hexagonal Sr2ZnGe2Pd (space group P63/mmc, No. 194) | ML-r²SCAN | reflectivity at 550 nm: 50.6 %